Machine-learning estimates, not calculations

Task: estimate the estimated HSE06 result for F on N's site next to Sn on Ga's site in wurtzite GaN.
Answer: binding energy at E_F = the valence band's top -1.38 eV

Task: estimate the ML-estimated r2SCAN result for Cr_int carrying total charge +2 in SiC [P63mc] (4H).
Answer: migration enthalpy 3.16 eV

Q: What does ML-HSE06 give for Cu on Hf's site next to Zr on Hf's site in monoclinic HfO2 [P21/c]?
A: The binding energy (positive if they attract) (Cu_Hf(0) + Zr_Hf(0) → Cu_Hf–Zr_Hf(0)) is 0.09 eV.

Q: What does ML-predicted HSE06 give for the Sb_Zn substitutional defect directly beside substitutional C on the Se site in zinc-blende ZnSe [F-43m] (remark: shallow levels aren't counted)?
A: The +1/0 charge-state transition energy above the VBM is 0.31 eV.